Estimated by a model fitted to DFT

Pt$_2$Si(101) (I4/mmm)/YNi$_2$(110) (Fd-3m) interface
functional: ML-estimated r2SCAN+rVV10
ideal work of separation (W$_{sep}$): 3.92 J/m²

Pd$_4$S(110) (P-42$_1$c)/Zn(0001) (P6$_3$/mmc) interface
functional: ML-estimated r2SCAN+rVV10
ideal work of separation (W$_{sep}$): 3.19 J/m²

V$_3$B$_4$(110) (Immm)/CsBr(100) (Pm-3m) interface
functional: ML-estimated r2SCAN+rVV10
remark: this method failed a lab check: work of separation
ideal work of separation (W$_{sep}$): 0.49 J/m²

B-terminated MgB$_2$(10−14) covered by Sr(111)
functional: ML-estimated r2SCAN+rVV10
remark: this method has passed no lab check, and failed one on pairs that react
separation work: 1.75 J/m²

RuAl(111) (Pm-3m)/Al(111) (Fm-3m) interface
functional: ML-estimated r2SCAN+rVV10
ideal work of separation (W$_{sep}$): 5.22 J/m²

AlGaAs$_2$(100) (P-4m2) [zincblende (110)]/CuGaSe$_2$(110) (I-42d) interface
functional: ML-estimated r2SCAN+rVV10
ideal work of separation (W$_{sep}$): 1.56 J/m²

P6/mmm ZrB2(0001) on Pm-3m VIr3(111)
functional: ML-estimated r2SCAN+rVV10
ideal work of separation (W$_{sep}$): 6.17 J/m²

PtSn(10-11) (P6$_3$/mmc)/AlP(110) (F-43m) interface
functional: ML-estimated r2SCAN+rVV10
remark: this method failed a lab check: work of separation
ideal work of separation (W$_{sep}$): 1.65 J/m²

ThRh$_3$(111) (Pm-3m)/CuAu$_3$(111) (Pm-3m) interface
functional: ML-estimated r2SCAN+rVV10
ideal work of separation (W$_{sep}$): 3.19 J/m²

W(100) (Im-3m)/BaMg$_2$As$_2$(0001) (P-3m1) interface
functional: ML-estimated r2SCAN+rVV10
remark: this method failed a lab check: work of separation
ideal work of separation (W$_{sep}$): 2.43 J/m²

P42/mnm RuO2(101) on Pnma Cr3C(010)
functional: ML-estimated r2SCAN+rVV10
ideal work of separation (W$_{sep}$): 5.71 J/m²

Tl(0001) (P6$_3$/mmc)/Ba$_3$P$_4$(100) (Fdd2) interface
functional: ML-estimated r2SCAN+rVV10
remark: this method failed a lab check: work of separation
ideal work of separation (W$_{sep}$): 0.8 J/m²

Ti$_6$O(0001) (P-31c)/Zn(0001) (P6$_3$/mmc) interface
functional: ML-estimated r2SCAN+rVV10
ideal work of separation (W$_{sep}$): 3.07 J/m²

Cs$_2$HgO$_2$(001) (I4/mmm)/KGa$_3$(112) (I-4m2) interface
functional: ML-estimated r2SCAN+rVV10
ideal work of separation (W$_{sep}$): 0.41 J/m²

Fe(110) on B-ended ZrB2(0001) (aluminium diboride structure)
functional: ML-estimated r2SCAN+rVV10
remark: this method has passed no lab check, and failed one on pairs that react
separation work: 5.28 J/m²

P63/mmc Cr2AlC(0001) on Imm2 Cu2GeTe3(101)
functional: ML-estimated r2SCAN+rVV10
ideal work of separation (W$_{sep}$): 3.08 J/m²

Al$_4$C$_3$(0001) (R-3m)/K$_2$Te(110) (Fm-3m) interface
functional: ML-estimated r2SCAN+rVV10
ideal work of separation (W$_{sep}$): 0.4 J/m²

Al(100) (Fm-3m)/PbTiO$_3$(100) (P4mm) interface
functional: ML-estimated r2SCAN+rVV10
remark: this method failed a lab check: work of separation
ideal work of separation (W$_{sep}$): 1.61 J/m²

Ni(110) (Fm-3m)/Ba$_2$ZnN$_2$(001) (I4/mmm) interface
functional: ML-estimated r2SCAN+rVV10
remark: this method failed a lab check: work of separation
ideal work of separation (W$_{sep}$): 1.04 J/m²

VN(100) (Fm-3m)/YbSi$_2$(11-21) (P6/mmm) interface
functional: ML-estimated r2SCAN+rVV10
ideal work of separation (W$_{sep}$): 1.29 J/m²

YH$_2$(111) (Fm-3m)/SrIn$_2$P$_2$(0001) (P6$_3$/mmc) interface
functional: ML-estimated r2SCAN+rVV10
remark: this method failed a lab check: work of separation
ideal work of separation (W$_{sep}$): 1.57 J/m²

TiRu(111) (Pm-3m)/Sm(0001) (P6$_3$/mmc) interface
functional: ML-estimated r2SCAN+rVV10
ideal work of separation (W$_{sep}$): 3.89 J/m²

CeO$_2$(111) (Fm-3m)/RbO(011) (Immm) interface
functional: ML-estimated r2SCAN+rVV10
ideal work of separation (W$_{sep}$): 0.44 J/m²

Nb$_4$O$_5$(100) (P4$_2$/nmc)/MgBr$_2$(0001) (P-3m1) interface
functional: ML-estimated r2SCAN+rVV10
remark: this method failed a lab check: work of separation
ideal work of separation (W$_{sep}$): 0.54 J/m²